Surrogate-model predictions

formula  space group  case  theory  remark  result
tetragonal SrTiO3  I4/mcm  Nb on Ti's site next to Si on O's site  ML-predicted HSE06  -  binding energy, neutral complex from neutral partners 0.84 eV
2H-WS2  -  nickel on the tungsten site beside molybdenum replacing a tungsten atom  surrogate HSE06  -  association energy for Mo_W(0) + Ni_W(-3) → Mo_W–Ni_W(-3) -0.13 eV
bixbyite In2O3  -  Nb replacing an In atom beside a Mo atom occupying an In site  estimated HSE06  shallow levels aren't counted  CBM-referenced depth of ε(+4/+3) 0.95 eV
monoclinic ZrO2  -  tungsten atom occupying a zirconium site beside substitutional cadmium on the zirconium sublattice  ML-predicted HSE06  -  binding energy for E_F pinned at the conduction band's bottom -0.18 eV
Ir  -  Ge_Ir–V_Ir complex, fcc  ML-r2SCAN  -  diffusion barrier 2.14 eV
β-Ga2O3  C2/m  Si replacing a Ga atom beside a B_Ga substitution  ML-predicted HSE06  -  binding energy evaluated at mid-gap 0.07 eV
litharge-type SnO  -  S on interstitial sites in the 0 charge state  estimated r2SCAN  -  rate-limiting migration barrier 0.85 eV
hexagonal La2O3  -  O_i interstitial beside a W_La substitution  surrogate HSE06  shallow levels aren't counted  -1/-2 ionization level above the VBM 4.44 eV
cubic Y2O3  -  La occupying one Y site in the first coordination shell of the Zn-on-Y substitution  ML-HSE06  -  binding energy (positive if they attract) (La_Y(0) + Zn_Y(0) → La_Y–Zn_Y(0)) 0.32 eV
wurtzite AlN  -  complex of a single Be interstitial and a single Si atom replacing Al at nearest-neighbour separation  ML-estimated HSE06  shallow levels aren't counted  transition level above valence band (+1/-1) 5.02 eV
c-Si  -  P on Si's site next to interstitial H  ML-predicted HSE06  shallow levels aren't counted  E(+2/0) − E_VBM 0.08 eV
BN  F-43m  Co in interstitial configuration, q = 0, zinc-blende  ML-estimated r2SCAN  -  migration energy 0.98 eV
hafnon, HfSiO4  -  complex of Na occupying one Si site and one Ba atom in place of a host Hf atom at nearest-neighbour separation  estimated HSE06  -  binding energy of the pair in charge state +1 2 eV
rutile GeO2  -  tin on the germanium site beside iodine in place of one oxygen atom  ML-estimated HSE06  -  charge-conserving binding energy for I_O(+3) + Sn_Ge(0) → I_O–Sn_Ge(+3) -0.09 eV
4H-SiC  -  one Mg atom in place of a host Si atom paired with Bi substituting for C at nearest-neighbour distance  ML-predicted HSE06  -  charge-conserving binding energy for Bi_C(+1) + Mg_Si(-2) → Bi_C–Mg_Si(-1) 1.68 eV
polar orthorhombic HfO2  -  +1 state of N_O + V_O complex  ML-r2SCAN  -  migration energy 1.27 eV
wurtzite GaN  -  O on the N sublattice directly beside Nb occupying one Ga site  estimated HSE06  -  association energy for Nb_Ga(+1) + O_N(+1) → Nb_Ga–O_N(+2) -0.46 eV
rutile SnO2  -  carbon at an oxygen site next to an extra, interstitial copper atom  ML-predicted HSE06  shallow levels aren't counted  ε(+5/+3) measured down from the conduction band edge 1.84 eV
α-quartz SiO2  P3221  Ag on Si's site next to interstitial K  ML-predicted HSE06  -  pair binding energy (Ag_Si(-1) + K_i(+1) → Ag_Si–K_i(0)) 2.26 eV
cuprite Cu2O  -  Sc_Cu substitutional defect paired with an empty Cu lattice site at nearest-neighbour distance  ML-HSE06  -  pair binding energy for a Fermi level at the valence band's top 1.35 eV
WC-type TaN  -  Li_Ta + V_Ta complex  surrogate r2SCAN  -  migration energy 2.75 eV
β-Si3N4  -  Sn occupying one Si site and Sn on the Si sublattice side by side  ML-estimated HSE06  -  binding energy in the neutral charge state -0.18 eV
zinc-blende CdTe  -  nearest-neighbour configuration of a single O interstitial and one Cl atom in place of a host Te atom  ML-estimated HSE06  -  neutral complex dissociation energy 0.42 eV
fluorite CaF2  -  +1 state of Ta in interstitial configuration  ML-HSE06  -  migration barrier 1.96 eV